Estimates, from a fitted model

For each compound: ML-estimated elastic stiffness c_12 [GPa]; ML-estimated highest zone-centre phonon frequency [THz]; ML-estimated volume modulus [GPa]
Tl0.8Sb0.2 | 32 2.6 30.7
Cr2Al20Nd | 52 12 94
Zn3Se4 | 30 7.2 48.5
Ti0.78V0.22 | 90 8.4 107